A machine-learned model estimated all of the following values to approximate the stated functional; they are not calculations or measurements. Some random noise has been added.

The ML-estimated HSE06 data give the trapping energy (energy released when the neutral cluster binds one more neutral interstitial) for Ge containing the Hf_i defect attached to a vacant site bordered by four Mg in substitutional positions as 1.88 eV.
In this work, the dopant segregation energy (positive if the dopant prefers the semiconductor interior to every interface site) for the amorphous Ti0.8Zr0.2O2/Ge(001) interface with the O_i defect (remark: an idealized interface; a learned potential made the glass) at the ML-estimated r2SCAN level is about -1.0 eV.
The table lists the ML-estimated HSE06 pair binding strength (energy by which the neutral pair lies below its separate neutral constituents) for the Fe interstitial next to the Fe_i defect in SiGe, ordered as zinc blende (the real alloy is random) as 1.20 eV.
As for the nearest-neighbour configuration of an extra Nb atom between lattice sites and one Li atom in an interstitial position in Si (Fd-3m), the pair binding energy (neutral charge states, negative if unbound) with ML-estimated HSE06 comes out at 0.86 eV.
The ML-estimated r2SCAN functional places the interfacial dopant segregation energy for an interstitial C atom at the Si(111) face beneath a layer of TiGe2 (remark: an idealized interface) at about -2.2 eV.
Density functional theory with ML-estimated HSE06 puts the complex binding energy (sum of the two neutral formation energies minus that of the neutral pair) for Pd on the Ge sublattice and interstitial B on neighbouring sites in Ge at 2.55 eV.
Based on ML-estimated r2SCAN, the work of separation (relaxed, with the impurity staying on whichever surface gives the lower energy) for Pb(111) deposited over N at 10.7 atoms per nm² on V-ended V2AlC(0001) (211 MAX structure) (remark: not checked against measurements) is estimated at about 0.8 J/m2.
With exchange and correlation described by ML-estimated r2SCAN, the interface segregation energy for Be substituting for Si at the interface that Si(001) forms with AuAl2 (remark: an idealized interface) is -1.00 eV.
ML-estimated r2SCAN+rVV10 predicts the relaxed adhesion energy (work per area to split the interface, minimized over which surface keeps the impurity) for Co(0001) bonded to Ga2O3(100) (β-gallia structure) with 1.1e15 N atoms per square centimetre in between (remark: this method failed a lab check: a work of adhesion's change between two substrates) to be about 0.3 J/m².
